Surrogate-model predictions

YCo<sub>5</sub>(0001) on an Os(10-10) substrate
functional: ML-r2SCAN+rVV10
work of separation: 5.04 J/m²

HfW<sub>2</sub>(111) on a KBr(110) substrate
functional: ML-r2SCAN+rVV10
remark: this method failed a lab check: work of separation
work of separation: 0.71 J/m²

interface between Sr(111) and GeO<sub>2</sub>(0001) (quartz type)
functional: ML-r2SCAN+rVV10
remark: this method failed a lab check: a work of adhesion's change between two substrates
work of separation: 1.4 J/m²

RbN<sub>3</sub>(001) on a HgCdTe<sub>2</sub>(001) [zincblende (100)] substrate
functional: ML-r2SCAN+rVV10
work of separation: 0.32 J/m²

Ta(111) on a BeF<sub>2</sub>(10-11) substrate
functional: ML-r2SCAN+rVV10
remark: this method failed a lab check: work of separation
work of separation: 1.21 J/m²

Hf<sub>2</sub>N<sub>2</sub>S(01-11) on a SrGa<sub>4</sub>O<sub>7</sub>(100) substrate
functional: ML-r2SCAN+rVV10
work of separation: 1.56 J/m²

Sr(111) on NaCl(110) (rock salt structure)
functional: ML-r2SCAN+rVV10
remark: this method failed a lab check: a work of adhesion's change between two substrates
work of separation: 0.45 J/m²

Fm-3m ZrB12(100) on Fm-3m LuS(100)
functional: ML-r2SCAN+rVV10
work of separation: 2.64 J/m²

Pm-3m ScAl3(100) on Im-3m Fe(110)
functional: ML-r2SCAN+rVV10
work of separation: 3.84 J/m²

Zr<sub>3</sub>Al<sub>3</sub>C<sub>5</sub>(0001) on a RhSi(111) substrate
functional: ML-r2SCAN+rVV10
work of separation: 3.53 J/m²

interface between Li(110) and trigonal boria-structured B<sub>2</sub>O<sub>3</sub>(01−11)
functional: ML-r2SCAN+rVV10
remark: this method failed a lab check: a work of adhesion's change between two substrates
work of separation: 1 J/m²

Ni<sub>3</sub>N(11-21) on a MgAu(110) substrate
functional: ML-r2SCAN+rVV10
work of separation: 2.78 J/m²

CsICl<sub>2</sub>(10-11) on a CrSi<sub>2</sub>(10-10) substrate
functional: ML-r2SCAN+rVV10
work of separation: 1.98 J/m²

Pbcn MgTe2O5(110) on I-42m Cu2HgSiTe4(001)
functional: ML-r2SCAN+rVV10
work of separation: 0.43 J/m²

MnAs(10-10) on a TiGa<sub>3</sub>(112) substrate
functional: ML-r2SCAN+rVV10
work of separation: 1.75 J/m²

Sr<sub>2</sub>TiO<sub>4</sub>(001) on a ZnAl<sub>2</sub>Se<sub>4</sub>(100) substrate
functional: ML-r2SCAN+rVV10
work of separation: 0.3 J/m²

NiSi<sub>2</sub>(111) on a CdSiAs<sub>2</sub>(110) substrate
functional: ML-r2SCAN+rVV10
remark: this method failed a lab check: work of separation
work of separation: 1.16 J/m²

PdGa(100) on a LaRh<sub>2</sub>(100) substrate
functional: ML-r2SCAN+rVV10
work of separation: 2.89 J/m²

interface between Al<sub>3</sub>Sc(111) and Mo-terminated A15-structured Mo<sub>3</sub>Si(110)
functional: ML-r2SCAN+rVV10
remark: this method has passed no lab check, and failed one on pairs that react
work of separation: 3.84 J/m²

CaSe(100) on a ZnWO<sub>4</sub>(010) substrate
functional: ML-r2SCAN+rVV10
work of separation: 0.52 J/m²

Ni<sub>5</sub>Ge<sub>3</sub>(110) on an Ag<sub>3</sub>AsS<sub>4</sub>(110) substrate
functional: ML-r2SCAN+rVV10
remark: this method failed a lab check: work of separation
work of separation: 1.65 J/m²

PdCoO<sub>2</sub>(0001) on a LaOCl(001) substrate
functional: ML-r2SCAN+rVV10
remark: this method failed a lab check: work of separation
work of separation: 1.13 J/m²

CoGe(110) on an InSe(0001) (P-6m2) substrate
functional: ML-r2SCAN+rVV10
remark: this method failed a lab check: work of separation
work of separation: 0.72 J/m²

CuBS<sub>2</sub>(101) on a MgS(100) substrate
functional: ML-r2SCAN+rVV10
work of separation: 0.6 J/m²